Machine-learning estimates for known or invented materials:

Calculations on bilayer ZrGeTe4 with ML-r2SCAN+rVV10 (remark: this method failed a lab check) yield a work of adhesion (W_ad) of 0.35 J/m². With ML-r2SCAN+rVV10, we obtain for bilayer NaSnAsO3F(OH) (remark: this method failed a lab check) a work of adhesion (W_ad) of 0.54 J/m². Calculations on a two-layer MoCo2Se4 slab with ML-r2SCAN+rVV10 (remark: this method failed a lab check) yield a work of adhesion (W_ad) of 0.35 J/m². Calculations on bilayer PdS2 with ML-r2SCAN+rVV10 (remark: this method failed a lab check) yield a work of adhesion (W_ad) of 0.40 J/m².